- Cs3VO2(SO4)2 (P2/c): ML-r2SCAN total IR intensity 6769 km/mol
- Ca4Si3O3(BO3)3(CO3) (P63): ML-r2SCAN+U and HSE06 total IR intensity 22433 km/mol
- Ba6Mg3Ge6W2O27 (Pmm2): ML-r2SCAN+U and HSE06 total IR intensity 24298 km/mol
- Ba2SmMgN3 (C2/m): ML-r2SCAN+rVV10 and HSE06 total IR intensity 8659 km/mol
- Mn3MoO6 (R3): ML-PBEsol+U total IR intensity 10677 km/mol
- Pb4Ge3TiO12 (Cm): ML-r2SCAN total IR intensity 21390 km/mol
- In4AlSb5 (R3m): ML-r2SCAN+rVV10 and r2SCAN total IR intensity 1468 km/mol
- Ba2HoBiO6 (P-1): ML-r2SCAN total IR intensity 8271 km/mol
- CsTb2CuSe4 (Cmcm): ML-r2SCAN total IR intensity 1667 km/mol
- Ta3Co4Bi2Sb2 (I-42m): ML-r2SCAN total IR intensity 4606 km/mol
- GdZn4O10 (P-1): ML-r2SCAN+U and HSE06 total IR intensity 4747 km/mol
- Hf7TiO16 (P-42m): ML-r2SCAN+U and HSE06 total IR intensity 26689 km/mol
- RaTiN2 (Cmce): ML-r2SCAN+rVV10 and r2SCAN total IR intensity 6085 km/mol
- Na3Ga2F9 (P63/mmc): ML-r2SCAN total IR intensity 2485 km/mol
- SnNF (Cmc21): ML-r2SCAN+rVV10 and r2SCAN total IR intensity 1845 km/mol
- MgZnS2 (Cm): ML-r2SCAN total IR intensity 1333 km/mol
- Cd2Cr3HfO8 (P1): ML-r2SCAN and HSE06 total IR intensity 10830 km/mol
- Mg3H3N (P-6m2): ML-r2SCAN total IR intensity 8080 km/mol
- PrTeBr (P4/nmm): ML-r2SCAN total IR intensity 558 km/mol
- Rb3Sb (P63/mmc): ML-r2SCAN+rVV10 and r2SCAN total IR intensity 261 km/mol
- CaThV2O8 (R-3m): ML-r2SCAN total IR intensity 12351 km/mol
- Bi2MoO4(TeO3)2 (C2/c): ML-r2SCAN+rVV10 and r2SCAN total IR intensity 17172 km/mol
- Sr3TeO6 (P21/c): ML-r2SCAN total IR intensity 6332 km/mol
- GdLu3S6 (P21/m): ML-r2SCAN and PBEsol total IR intensity 4932 km/mol